Compound	Symmetry	Case	Theory	Remark	Result
rhombohedral O8 Ti3 Zn2	R-3m, #166	antisite zinc on the oxygen sublattice (Zn_O)	ML-r2SCAN with HSE06 band edges	further charges may be stable	transition level above valence band (0/-1) 3.44 eV
triclinic Fe1 O6 S2	P-1, #2	Vac_S migration, ion charge: 1, path: the easiest	ML-r2SCAN+U on a learned potential's paths	-	migration barrier 1.36 eV